Estimates, from a fitted model

# ML-estimated modulus of elasticity [GPa]
Pr₁.₅Tb₁.₅Co₂B₂N₃ is 220
Ti₇Nb₃O₇N₃ is 308
Co₂Pt (Pa3̄) is 227
LiSi₂Te is 53
Ir₀.₉₃Fe₀.₀₇O₂ is 240
Bi₂TiNi₂Be is 129
SmMnO₄ is 131
Co₂CaB₄ is 280